Surrogate-model predictions

ML-estimated r2SCAN+rVV10 run on Ir(110) (Fm-3m) deposited on C(0001) (P63/mmc) finished: work of interfacial separation = 0.8 J m-2
ML-estimated r2SCAN+rVV10 run on P-3m1 Ta2C(0001) on R-3m Sr3V2O8(0001) (remark: this method failed a lab check: work of separation) finished: work of interfacial separation = 0.9 J m-2
ML-estimated r2SCAN+rVV10 run on MgPd(111) (Pm-3m) deposited on Nb5B6(010) (Cmmm) finished: work of interfacial separation = 3.6 J m-2
ML-estimated r2SCAN+rVV10 run on interface between Zr(0001) and Mo-terminated MoB2(0001) (rhombohedral MoB2 structure) (remark: this method has passed no lab check, and failed one on pairs that react) finished: work of separation (WoS) = 4.1 J m-2
ML-estimated r2SCAN+rVV10 run on I4/mmm In(110) on I41/a SrMoO4(001) (remark: this method failed a lab check: work of separation) finished: work of interfacial separation = 0.4 J m-2
ML-estimated r2SCAN+rVV10 run on Nb2C(100) (Pnma) deposited on MoB2(10-14) (R-3m) finished: work of interfacial separation = 3.4 J m-2
ML-estimated r2SCAN+rVV10 run on P21/m TaSe3(001) on Fm-3m Cs2PbCl6(111) (remark: this method failed a lab check: work of separation) finished: work of interfacial separation = 0.2 J m-2
ML-estimated r2SCAN+rVV10 run on Y2C(0001) (R-3m) deposited on LiCl(100) (Fm-3m) (remark: this method failed a lab check: work of separation) finished: work of interfacial separation = 0.3 J m-2
ML-estimated r2SCAN+rVV10 run on CoPt(101) (P4/mmm) deposited on Co2AlSi2(11-20) (P-3m1) finished: work of interfacial separation = 3.7 J m-2
ML-estimated r2SCAN+rVV10 run on Co2B(110) (I4/mcm) deposited on PdCoO2(01-15) (R-3m) finished: work of interfacial separation = 3.2 J m-2
ML-estimated r2SCAN+rVV10 run on SrAg5(0001) (P6/mmm) deposited on Rb2HgO2(001) (I4/mmm) (remark: this method failed a lab check: work of separation) finished: work of interfacial separation = 0.3 J m-2
ML-estimated r2SCAN+rVV10 run on YZn(100) (Pm-3m) deposited on La2O2S(01-11) (P-3m1) (remark: this method failed a lab check: work of separation) finished: work of interfacial separation = 1.3 J m-2